Estimated by a model fitted to DFT

CaF2 [Fm-3m], Cr migration by the interstitial mechanism, fluorite-type, charge 0 by estimated r2SCAN meta-GGA => migration barrier 1.15 eV
GeO2 [P3121], P migration by the interstitial mechanism, α-quartz, charge +3 by ML-r2SCAN meta-GGA => migration barrier 1.61 eV